Provenance: each value below was estimated by a machine-learned model emulating the named method, and none was calculated or measured. Some random noise has been added.

We consider one Hf atom in an interstitial position as a nearest neighbour of the Sr_Si substitutional defect in SiGe, for which the ML-HSE06 pair binding energy (neutral charge states, negative if unbound) is 2.65 eV.
The ML-HSE06 binding energy (drop in energy from two distant neutral defects to one neutral pair) for a defect pair in AlAs with substitutional Si on the Al site next to an extra W atom between lattice sites is 0.4 eV.
When the dopant-decorated vacancy Sn2MgV in Si (remark: all defects neutral) is treated with ML-HSE06, the total cluster binding energy is 3.8 eV.
As for a complex of the Pt interstitial and S at an interstitial site at nearest-neighbour separation in MgO, the binding energy (drop in energy from two distant neutral defects to one neutral pair) with ML-HSE06 comes out at 4.27 eV.
With ML-HSE06, the defect-pair binding energy (all species neutral, positive for attraction) for the 1NN complex of a single H interstitial with a substitutional Co atom in silicon is 2.19 eV.
ML-r2SCAN predicts the relaxed separation work for a layer of Al(001) on a substrate of Al2O3(0001) (corundum structure) with Zr at 6.1 atoms per nm² sandwiched between them (remark: not checked against measurements) to be 1.77 J/m².
Based on ML-HSE06, the defect-pair binding energy for a single F interstitial as a nearest neighbour of the Sc_Si substitutional defect in SiGe (F-43m) (remark: all defects neutral) is estimated at 1.23 eV.
We report the ML-r2SCAN best-site segregation energy (interface minus semiconductor interior) for Ni at an interstitial site at the boundary between Si(111) and a film of W (bcc) (remark: an idealized interface) as -2.1 eV.
The ML-r2SCAN result for the minimum segregation energy (interface minus semiconductor interior, at the most favourable site) of the Mg-on-Si substitution at the Ta3Au/Si(110) interface (remark: an idealized interface) is -3.2 eV.
Within ML-r2SCAN, the dopant segregation energy for B occupying one Si site at the interface of amorphous Al2Ti2O7 on Si(001) (remark: an idealized interface; a learned potential made the glass) comes to about -0.3 eV.
